Estimated by a model fitted to DFT

zircon-type HfSiO4, I on O's site next to Sc on Si's site by ML-predicted HSE06 (remark: shallow levels aren't counted) → position of the +2/+1 level above the VBM 1.27 eV
zinc-blende InP, Ga occupying one P site in the first coordination shell of substitutional Mn on the In site by surrogate HSE06 → defect-pair binding energy for Ga_P(0) + Mn_In(-1) → Ga_P–Mn_In(-1) 0.68 eV
monoclinic ZrO2, Se at a site normally held by O directly beside one Ni atom in an interstitial position by ML-HSE06 → binding energy (Fermi level at the host's own trapped hole's level) -1.61 eV
rock-salt MgO, one Lu atom in place of a host Mg atom in the first coordination shell of La occupying one Mg site by surrogate HSE06 (remark: shallow levels aren't counted) → transition level above valence band (+1/0) 6.15 eV
monoclinic HfO2, N_O-N_i pair by estimated HSE06 → complex binding energy for total charge +2 2.49 eV
rutile TiO2, complex of Cu at a site normally held by Ti and Mn on the Ti sublattice at nearest-neighbour separation by ML-HSE06 (remark: shallow levels aren't counted) → thermodynamic -3/-4 level above the valence band 2.01 eV
bixbyite In2O3, N_i interstitial beside Ti substituting for In by ML-predicted HSE06 → association energy for Ti_In(+1) + N_i(-1) → Ti_In–N_i(0) 1.1 eV
bulk 2H-WSe2, Sn_W-Ti_W complex by ML-HSE06 → pair binding energy (Sn_W(0) + Ti_W(-1) → Sn_W–Ti_W(-1)) 0.08 eV
c-Si, boron at a silicon site paired with sulfur at a silicon site by ML-estimated HSE06 (remark: shallow levels aren't counted) → E(+1/0) − E_VBM 0.84 eV
Ge, W in interstitial configuration in charge state +2, diamond-cubic by surrogate r2SCAN → migration barrier 1.1 eV
orthorhombic NiSi, W on the Ni site paired with a Ni vacancy by ML-predicted r2SCAN → kinetic barrier to long-range diffusion 2.68 eV
TiC (Fm-3m), W migration by the vacancy mechanism, rock-salt, on C's site, paired with a vacancy of C by ML-predicted r2SCAN → activation energy for migration 4.56 eV